Calculated results with some random noise added

[approximate HSE06] monoclinic HfO2, complex of strontium at a hafnium site and zirconium at a hafnium site (remark: the host may rearrange around Sr_Hf–Zr_Hf(+1); the host may rearrange around Sr_Hf(+1)): fixed-charge binding energy for Sr_Hf(+1) + Zr_Hf(0) → Sr_Hf–Zr_Hf(+1) = -0.38 eV